A fitted model's guesses for materials that may not exist (not first-principles results):

crystal; space group; method; remark; result
Ca3Fe2Se4O14; #1; ML-r2SCAN+U; -; mean linear thermal expansion at 300 K 11.3 ppm/K
a-Al0.9Si0.1S1.55 deposited on GaN; -; ML-r2SCAN with hybrid band edges; "a learned potential made the glass; this method failed a lab check"; electron barrier 2.02 eV
Au3Cu/GaN (0001) interface; -; ML-DFT (r2SCAN); -; interface energy 1.23 J/m²
glassy Al25.2B9.9Ca6.2O58.8; -; ML-r2SCAN+rVV10; a learned potential made the glass; formation energy -3.10 eV/atom
AuTi2O; #65; ML-DFT (PBEsol); -; resistivity at 300 K 30.7 μΩ cm
glassy La24.8Al15.2O60; -; ML-r2SCAN+rVV10; a learned potential made the glass; density 5.32 g/cm³
InP0.625As0.375/Al0.1875In0.8125As interface grown on GaSb(001); -; ML-HSE06+SOC; this method failed a lab check; hole barrier from the first layer into the second -0.09 eV
Cs6Li3La2Ga2Co9F48; #5; ML-DFT (r2SCAN); -; mean electron mass 48 electron masses